Rough figures, taken from calculations and perturbed at random.

The short answer is that the approximate PBE0 pairing energy (Ge_Al^{+} + O_i^{2-} ⇌ (Ge_Al–O_i)^{-}, positive = bound) for a Ge-for-Al substitution adjacent to interstitial O in alpha-aluminum oxide is 0.70 eV.
Approximate r²SCAN predicts the Q_d for Ag migration by the vacancy mechanism in W (Im-3m, bcc, on W's site, paired with a vacancy of W) to be 5.11 eV.
Within approximate r²SCAN, the acceptor ionization energy (0/-) for a C-for-S substitution adjacent to an O-for-S substitution in tungstenite (tungsten disulfide) (P63/mmc, No. 194) (remark: C_S–O_S(0) has its parts in two layers; C_S–O_S(-1) has its parts in two layers) comes to 0.57 eV.
The predicted pairing energy (Sb_Sn^{+} + Zn_Sn^{0} ⇌ (Sb_Sn–Zn_Sn)^{+}, positive = bound) for a Sb-for-Sn substitution adjacent to a Zn-for-Sn substitution in rutile tin dioxide, using approximate HSE, is 0.34 eV.
The approximate r²SCAN functional places the dopant energy at the interface relative to that in bulk In0.5Al0.5As for Mn replacing Al or In at the interface of In0.5Al0.5As grown on InP(001) (1.43×10¹⁴/cm²) at -0.01 eV.
The partitioning energy (bulk In0.5Al0.5P minus bulk In0.5Ga0.5P) for Se substituting for P at the In0.5Al0.5P/In0.5Ga0.5P(001) heterointerface (1.55×10¹⁴/cm²), according to approximate HSE, is about 0.15 eV.
Our approximate r²SCAN estimate of the upper-bound estimate of the three-dimensional migration energy barrier for migration of the F_O–Vac_O pair in wurtzite zinc oxide (P63mc, No. 186, +3 charge state) (remark: The guest and the vacancy have formal charges of one sign, so they may repel, and be kept together only by the definition; The lowest form's or the saddle's largest moves, in the smaller cell and then in HSE06, add up to over 0.8 Å, so HSE06's value is less sure) is 1.31 eV.
For O_i at the GaAs/Ge(110) heterointerface (1.46×10¹⁴/cm²), the approximate r²SCAN shift in band alignment of GaAs with respect to germanium is 0.04 eV.
The predicted ideal work of separation (unrelaxed) for the molybdenum(111)–1L-GeSe interface (remark: the sheet didn't stay whole), using approximate r²SCAN+rVV10, is about 4.6 J m⁻².
